Machine-learning estimates for real and hypothetical materials.

Calculations on trigonal La2O3 (0001) covered by β-Ta2N (0001) with ML-r2SCAN+rVV10 yield a dipole potential step across the interface of 2.66 eV. With ML-r2SCAN+rVV10, we obtain for B1 KF (100) covered by B2 TbZn (100), coincidence cell 2 a dipole potential step across the interface of 3.18 eV. Calculations on Fm-3m Co(110) on P63/mmc LiO(0001) with ML-r2SCAN+rVV10 yield a dipole potential step across the interface of 1.49 eV. Calculations on orthorhombic perovskite CaMnO3 (010) covered by trigonal Sm2O2S (01-11) with ML-r2SCAN+rVV10 yield a dipole potential step across the interface of -1.20 eV. With ML-r2SCAN+rVV10, we obtain for P63mc BeO(10-10) on P63mc ZnS(0001)A, fit 2 a dipole potential step across the interface of -0.32 eV. Calculations on tetragonal TeO2 (101) covered by NaCl-type LiI (110) with ML-r2SCAN+rVV10 yield a dipole potential step across the interface of 0.69 eV. Calculations on tetragonal MgF2 (101) covered by α-Li2O (111) with ML-r2SCAN+rVV10 yield a dipole potential step across the interface of -1.04 eV. With ML-r2SCAN+rVV10, we obtain for tetragonal CuInS2 (110) covered by B1 MgO (100) a dipole potential step across the interface of -1.26 eV. Calculations on pyroxene-type BiGaO3 (001) covered by rutile-type RuO2 (100) with ML-r2SCAN+rVV10 yield a dipole potential step across the interface of 0.20 eV. Calculations on B1 MgO (100) covered by rhombohedral Bi (0001) with ML-r2SCAN+rVV10 yield a dipole potential step across the interface of 0.33 eV. Calculations on cubic antiperovskite Ca3PN (110) covered by cubic Fe (110) with ML-r2SCAN+rVV10 yield a dipole potential step across the interface of 3.06 eV. With ML-r2SCAN+rVV10, we obtain for P4/nmm ZrSiS(001) on Cmc21 Bi2SiO5(100) a dipole potential step across the interface of 0.20 eV. With ML-r2SCAN+rVV10, we obtain for wurtzite-stannite Cu2CdSiS4 (110) covered by tetragonal CoSn2 (101), coincidence cell 2 a dipole potential step across the interface of -0.05 eV. Calculations on cubic CdS (100) covered by face-centered cubic Pt (111) with ML-r2SCAN+rVV10 yield a dipole potential step across the interface of -0.32 eV. With ML-r2SCAN+rVV10, we obtain for Fm-3m Mg2Ge(111) on I-42m Cu2CdSnTe4(101) a dipole potential step across the interface of -1.55 eV. Calculations on InSe (0001) (P-6m2) covered by hexagonal YCu5 (11-21) with ML-r2SCAN+rVV10 yield a dipole potential step across the interface of -1.26 eV. With ML-r2SCAN+rVV10, we obtain for orthorhombic Sr2Nb2O7 (010) covered by orthorhombic perovskite CaMnO3 (010) a dipole potential step across the interface of 0.85 eV. Calculations on orthorhombic Ca2SnO4 (010) covered by palmierite-type Ba3V2O8 (0001) with ML-r2SCAN+rVV10 yield a dipole potential step across the interface of -2.07 eV. Calculations on ZrO2 (110) (P42/mnm) covered by cubic antiperovskite Na3OCl (110), coincidence cell 2 with ML-r2SCAN+rVV10 yield a dipole potential step across the interface of -2.09 eV. Calculations on Pm-3m TiRu(110) on Fm-3m Cs2ZrCl6(111) with ML-r2SCAN+rVV10 yield a dipole potential step across the interface of 1.38 eV. Calculations on trigonal ZrSe2 (0001) covered by hexagonal NbN (10-10), coincidence cell 2 with ML-r2SCAN+rVV10 yield a dipole potential step across the interface of 0.03 eV. With ML-r2SCAN+rVV10, we obtain for orthorhombic PbCl2 (001) covered by rhombohedral ZnTiO3 (0001) a dipole potential step across the interface of 0.04 eV. Calculations on SnSe (010) (Cmcm) covered by cubic CoSi2 (111) with ML-r2SCAN+rVV10 yield a dipole potential step across the interface of 1.01 eV. With ML-r2SCAN+rVV10, we obtain for Fm-3m CeO2(111) on I4mm Pb2ZrTiO6(110) [perovskite (100)], fit 2 a dipole potential step across the interface of -0.15 eV.